Neural-network predictions for materials that may not exist (not simulated directly)

Task: estimate the ML-r2SCAN+rVV10 result for MoNiZnTa2O9 (P-1).
Answer: net magnetization 0.00 μ_B/atom